Estimates for ideal, clean interfaces

ML-estimated r2SCAN+rVV10 run on cubic Si(110)/cubic ScPdSb(110) interface finished: work of separation = 2.12 J/m²